Predictions of a model fitted to DFT for real and hypothetical materials (not simulated directly)

We ran ML-r2SCAN+rVV10 on Zr4Sr3RaSe12 (space group Pm) and found that its conduction-band effective mass is 0.51 m0.
When O on the F site (OF) in GaZnBaF7 (space group P2_1/c) is calculated with ML-r2SCAN with HSE06 band edges (remark: further charges may be stable), the ε(0/-) − Ev is 3.17 eV.